crystal  symmetry  theory  remark  result
Nb4C3S  P63/mmc, No. 194  ML-r²SCAN  -  formation energy per atom -0.79 eV atom⁻¹
KLu2Hf2In3C3N4  P63/mmc  ML-HSE06  -  estimated bandgap energy 0.27 eV
Hf2Zn3Ge4  Cmce  ML-r²SCAN  -  formation energy per atom -0.23 eV atom⁻¹
a-Ge–As–S (29 at.% Ge, 26 at.% As and 45 at.% S)  -  ML-r²SCAN+D3  a learned potential made the glass  estimated electronic gap not counting tail states 1.71 eV